Estimated by a model fitted to DFT

Crystal & Theory & Remark & Work of separation [J/m^2] \\
\hline
Fm-3m CaF2(111) on P63/m Si3N4(0001) & surrogate r2SCAN+rVV10 & - & 1.97 \\
P42/mnm TaO2(100) on P4/mmm SrNb4O6(001) & surrogate r2SCAN+rVV10 & - & 1.27 \\
Ni(111) on a Ta-terminated tungsten carbide-structured TaN(10−11) substrate & surrogate r2SCAN+rVV10 & this method has passed no lab check, and failed one on pairs that react & 4.58 \\
NiSi$_{2}$(110) (Fm-3m) grown on Cu$_{2}$SiSe$_{3}$(010) (Cc) & surrogate r2SCAN+rVV10 & this method failed a lab check: work of separation & 1.25 \\
Pm-3m HoHg(100) on R-3c Ti2O3(0001) & surrogate r2SCAN+rVV10 & - & 2.95 \\
Cmce Ga(111) on R-3m Sr2NBr(10-14) & surrogate r2SCAN+rVV10 & this method failed a lab check: work of separation & 1.32 \\
HfSi(110) (Pnma) grown on Pt$_{5}$Se$_{4}$(001) (P2$_{1}$/c) & surrogate r2SCAN+rVV10 & - & 1.95 \\
P4/nmm Ta2Se(001) on R-3m Y2C(0001) & surrogate r2SCAN+rVV10 & - & 1.81 \\
Pm-3m RuAl(111) on Pm-3n Nb3Sn(111) & surrogate r2SCAN+rVV10 & - & 5.9 \\
R-3m RbLuSe2(0001) on Fm-3m Rb2PtCl6(111) & surrogate r2SCAN+rVV10 & - & 0.41 \\
Pnma TiSi(110) on R-3m PdCoO2(01-15) & surrogate r2SCAN+rVV10 & - & 3.71 \\
Hf$_{3}$AlN(021) (Cmcm) grown on RuAl(100) (Pm-3m) & surrogate r2SCAN+rVV10 & - & 6.34 \\
CuS(0001) (P6$_{3}$/mmc) grown on Tm$_{2}$O$_{2}$S(0001) (P-3m1) & surrogate r2SCAN+rVV10 & this method failed a lab check: work of separation & 1.46 \\
ScB$_{2}$(11-20) (P6/mmm) grown on BiVO$_{4}$(010) (Pbcn) & surrogate r2SCAN+rVV10 & this method failed a lab check: work of separation & 2.19 \\
Cmcm FeAl6(111) on Pc Ag2ZnSiO4(010) & surrogate r2SCAN+rVV10 & this method failed a lab check: work of separation & 2.14 \\
Ni(001) on a GaPO$_{4}$(01−12) substrate & surrogate r2SCAN+rVV10 & this method failed a lab check: a work of adhesion's change between two substrates & 1.7 \\